{"formula": "monolayer Sb2Te3 on TiTe2", "xc": "ML-r²SCAN+rVV10", "energy per unit area to separate the interface into unrelaxed slabs [J/m²]": 0.26}
{"formula": "amorphous Te-Sb-S-Se (24 at.% Sb, 19 at.% S and 16 at.% Se, balance Te)", "xc": "ML-r²SCAN+D3", "remark": "a learned potential made the glass", "per-atom formation energy [eV per atom]": -0.04}
{"formula": "LaSrCa14", "sg": "Amm2", "xc": "ML-r2SCAN", "ΔE_f [eV per atom]": 0.04}
{"formula": "Mg3Te2Se", "sg": "P6_3/mmc", "xc": "ML-HSE06", "estimated energy band gap [eV]": 1.88}
{"formula": "amorphous Mn70Zr30 oxide", "xc": "ML-r²SCAN with HSE06's shift", "remark": "a learned potential made the glass; this method failed a lab check", "estimated Tauc gap [eV]": 3.74}
{"formula": "Li2ZnZrSb8O16", "sg": "C222", "xc": "ML-r²SCAN+rVV10", "modulus of rigidity [GPa]": 24.0}
{"formula": "chalcopyrite BeGeAs2", "case": "Ga substituting for Ge", "xc": "ML-r²SCAN with HSE06 band edges", "remark": "further charges may be stable", "(-1/0) defect level above the top of the valence band [eV]": 0.03}
{"formula": "ZnSc2MoO6", "sg": "R3", "case": "neutral O vacancy defect, O-rich", "xc": "ML-r2SCAN", "E_f [eV]": 5.31}
{"formula": "tetragonal SnO2(100) deposited on tetragonal LuVO4(100)", "xc": "ML-r²SCAN+rVV10 with HSE06 band edges", "valence band offset E_v(SnO2) − E_v(LuVO4) [eV]": 0.03}
{"formula": "Cr3B4", "sg": "Immm", "xc": "ML-r2SCAN", "mean linear CTE at 300 K [ppm/°C]": 6.2}
{"formula": "(201) melilite-type Y2Be2GeO7 surface", "xc": "ML-r2SCAN", "IP [eV]": 6.32}
{"formula": "Ra2TaO5", "sg": "Pnma", "xc": "ML-r2SCAN", "remark": "without LO-TO splitting", "highest-frequency Γ mode without LO–TO splitting [cm⁻¹]": 790}
{"formula": "(001) Ag3As surface", "sg": "Pmmn", "xc": "ML-RPBE", "RPBE ΔE_ads(*O) [eV]": 1.86}
{"formula": "Sc3Al8Ga2Cu9Pd2", "sg": "Cm", "xc": "ML-r2SCAN", "unscreened plasma frequency [eV]": 4.34}
{"formula": "amorphous Hf53La47 oxynitride with 15% N", "xc": "ML-r2SCAN", "remark": "a learned potential made the glass", "static relative permittivity ε_r": 23.2}
{"formula": "amorphous Te-Ba-Zr-O (cation ratio Te:Ba:Zr = 66:29:5)", "xc": "ML-r²SCAN+rVV10", "remark": "a learned potential made the glass", "modulus of elasticity in tension [GPa]": 35.7}
{"formula": "MgF2(100)–Na(110) interface", "xc": "ML-r²SCAN+rVV10 with HSE06 band edges", "n-type barrier height [eV]": 1.20}
{"formula": "Mn2Pt3S6", "sg": "Pmma", "xc": "ML-PBEsol", "modulus of rigidity [GPa]": 30.7}
{"formula": "YTeO3(NO3)", "sg": "Cmce", "xc": "ML-r2SCAN", "electronic part of the relative permittivity (ε_el)": 3.28}
{"formula": "CePt3Sn8", "sg": "R-3m", "xc": "ML-r2SCAN", "estimated energy band gap [eV]": 0.00}
{"formula": "Y2Fe2SAl", "sg": "Ibam", "xc": "ML-r2SCAN", "estimated energy band gap [eV]": 0.00}
{"formula": "amorphous Zr18.9Hf13.2Al5.7O41.7N20.6", "xc": "ML-r²SCAN+rVV10", "remark": "a learned potential made the glass", "modulus of elasticity in tension [GPa]": 154}
{"formula": "BiLuSe3", "sg": "Pnma", "case": "(100) surface", "xc": "an ML model of the study of adsorption in HSE06+D4 (starting from r²SCAN+rVV10's structures)", "CO adsorption energy (HSE06+D4) [eV]": -0.41}
{"formula": "CaMg3Cl8", "sg": "R-3m", "xc": "ML-HSE06", "estimated energy band gap [eV]": 6.63}